Task: estimate the ML-r2SCAN meta-GGA result for a (0001)-oriented surface of Ca-Pd-Ga compound Ca2Pd3Ga in R-3m, No. 166.
Answer: surface formation energy 1.09 J/m^2

Task: estimate the ML-DFT (PBEsol) result for the cubic Laves phase Mg2Gd (1 1 0) surface.
Answer: surface formation energy 1.00 J/m^2